Estimated by a model fitted to DFT

formula; space group; system; method; result
wurtzite AlN; P63mc; Ca on Al's site next to Fe on Al's site; estimated HSE06; pairing energy (EF = Ev + Eg/2, positive means attraction) 0.16 eV
β-Ga2O3; C2/m; B on Ga's site next to Sn on Ga's site; surrogate HSE06; pairing energy (neutral defects, positive means attraction) 0.14 eV
InGaZnO4; P2/m, No. 10; iron incorporated on the indium sublattice adjacent to sodium incorporated on the zinc sublattice, alloy with ordered site occupancy; surrogate HSE06; pairing energy (EF = Ev + Eg/2, positive means attraction) 0.11 eV
alpha-Al2O3; R-3c; O on Al's site next to a vacancy of Al; ML-predicted HSE06; pairing energy (O_Al⁴⁻ + Va_Al³⁻ ⇌ (O_Al–Va_Al)⁷⁻, positive means attraction) -2.06 eV
zinc-blende InP; -; iron incorporated on the indium sublattice adjacent to silicon incorporated on the indium sublattice; ML-HSE06; pairing energy (neutral defects, positive means attraction) 0.92 eV
rutile (TiO2); -; zirconium incorporated on the titanium sublattice adjacent to an interstitial hydrogen atom; estimated HSE06; pairing energy (neutral defects, positive means attraction) -0.07 eV
Si2N2O; Cmc21, No. 36; barium incorporated on the silicon sublattice adjacent to iodine incorporated on the oxygen sublattice; ML-estimated HSE06; pairing energy (Ba_Si⁻ + I_O⁺ ⇌ (Ba_Si–I_O)⁰, positive means attraction) 2.51 eV
diamond cubic Si; -; phosphorus at a substitutional site adjacent to an interstitial nickel atom; ML-HSE06; pairing energy (neutral defects, positive means attraction) -0.07 eV
monoclinic ZrO2; -; indium incorporated on the zirconium sublattice adjacent to an interstitial beryllium atom; ML-estimated HSE06; pairing energy (EF = Ev + Eg/2, positive means attraction) 0.76 eV
zinc-blende ZnSe; F-43m; Li on Zn's site next to Li on Zn's site; ML-estimated HSE06; pairing energy (EF = Ev + Eg/2, positive means attraction) -0.43 eV
low quartz (SiO2); -; beryllium incorporated on the silicon sublattice adjacent to an interstitial beryllium atom; ML-HSE06; pairing energy (Be_Si²⁻ + Be_i⁺ ⇌ (Be_Si–Be_i)⁻, positive means attraction) 3.37 eV
hexagonal La2O3; -; boron incorporated on the lanthanum sublattice adjacent to fluorine incorporated on the oxygen sublattice; ML-HSE06; pairing energy (B_La²⁻ + F_O⁻ ⇌ (B_La–F_O)³⁻, positive means attraction) 0.92 eV
zinc-blende CdTe; F-43m; Mn on Cd's site next to a vacancy of Te; ML-predicted HSE06; pairing energy (neutral defects, positive means attraction) 0.46 eV
HfO2; Pca21, No. 29; rhenium incorporated on the hafnium sublattice adjacent to silicon incorporated on the hafnium sublattice; ML-predicted HSE06; pairing energy (Re_Hf⁰ + Si_Hf⁰ ⇌ (Re_Hf–Si_Hf)⁰, positive means attraction) 0.14 eV
HfZrO4; Pc, No. 7; hafnium–zirconium divacancy, alloy with ordered site occupancy; surrogate HSE06; pairing energy (Va_Hf⁻ + Va_Zr²⁻ ⇌ (Va_Hf–Va_Zr)³⁻, positive means attraction) 1.23 eV
diamond-cubic Ge; -; aluminum at a substitutional site adjacent to an interstitial copper atom; ML-HSE06; pairing energy (Al_Ge⁻ + Cu_i⁺ ⇌ (Al_Ge–Cu_i)⁰, positive means attraction) 0.42 eV